Estimates for ideal, clean interfaces

compound & method & remark & work of separation [J/m²] \\
\hline
P63/mmc CrSb(0001) on Fd-3m C(111) & ML-estimated r2SCAN+rVV10 & this method failed a lab check: work of separation & 3.97 \\
AuSn(10-11) with a CoAl(110) overlayer & ML-estimated r2SCAN+rVV10 & - & 2.55 \\
CuAu(001) with a NbSi2(0001) overlayer & ML-estimated r2SCAN+rVV10 & - & 3.58 \\
P6/mmm LaCu2(10-11) on Pnma TiSi(001) & ML-estimated r2SCAN+rVV10 & - & 2.38 \\
P6/mmm TiB2(10-11) on Pnma SnS(100) & ML-estimated r2SCAN+rVV10 & this method failed a lab check: work of separation & 1.33 \\
Zr(0001) with an YNi2(111) overlayer & ML-estimated r2SCAN+rVV10 & - & 3.33 \\
R3m BaTiO3(11-20) on Pm-3m KZnF3(110) & ML-estimated r2SCAN+rVV10 & - & 2.2 \\
Cmcm NiB(110) on P-3m1 BaMg2Bi2(10-11) & ML-estimated r2SCAN+rVV10 & this method failed a lab check: work of separation & 1.68 \\
P4/mmm CuAu(001) on I4/mmm XeF2(101) & ML-estimated r2SCAN+rVV10 & this method failed a lab check: work of separation & 2.62 \\
Fdd2 Au2O3(110) on P4mm PbTiO3(100) & ML-estimated r2SCAN+rVV10 & - & 2.09 \\
Li2O(111) with a Pt3Si(110) overlayer & ML-estimated r2SCAN+rVV10 & this method failed a lab check: work of separation & 1.24 \\
Ag3PS4(100) with a Li2Te(110) overlayer & ML-estimated r2SCAN+rVV10 & - & 0.69 \\
ZrH2(112) with a Cr3C(001) overlayer & ML-estimated r2SCAN+rVV10 & - & 3.76 \\
ZrB12(110) with a HfRu(110) overlayer & ML-estimated r2SCAN+rVV10 & - & 4.42 \\
Ti-terminated orthorhombic perovskite-type CaTiO3(010)–Sr(001) interface & ML-estimated r2SCAN+rVV10 & this method failed a lab check: a work of adhesion's change between two substrates & 1.73 \\
P4/nmm LaCuOS(001) on Fm-3m Mg2Sn(110) & ML-estimated r2SCAN+rVV10 & - & 1.24 \\
YGe3(001) with a Cu3Ge(001) overlayer & ML-estimated r2SCAN+rVV10 & - & 1.93 \\
PbBr2(001) with a CaMg2Sb2(0001) overlayer & ML-estimated r2SCAN+rVV10 & - & 0.66 \\
scheelite-type SrMoO4(112)–Nb(110) interface & ML-estimated r2SCAN+rVV10 & this method failed a lab check: a work of adhesion's change between two substrates & 1.7 \\
Pnnm CrB4(001) on Fm-3m Li3Sb(111) & ML-estimated r2SCAN+rVV10 & this method failed a lab check: work of separation & 1.65 \\
R-3c AlF3(01-12) on I4/mmm Ba2ZrS4(001) & ML-estimated r2SCAN+rVV10 & - & 0.76 \\
rhombohedral MoS2(0001) with a PtF4(010) overlayer & ML-estimated r2SCAN+rVV10 & - & 0.4 \\
Fd-3m ZrW2(110) on Im-3m Nb(110) & ML-estimated r2SCAN+rVV10 & - & 4.58 \\
ZnAs2(100) with a FePt(001) overlayer & ML-estimated r2SCAN+rVV10 & this method failed a lab check: work of separation & 2.27 \\